Task: estimate the ML model of a dielectric-dependent hybrid+SOC result for a BaGeO3/La0.5Bi0.5Al0.25Sc0.75O3 heterostructure on a (001) SrTiO3 substrate (remark: this method failed a lab check).
Answer: valence band offset of BaGeO3 with respect to La0.5Bi0.5Al0.25Sc0.75O3 -0.89 eV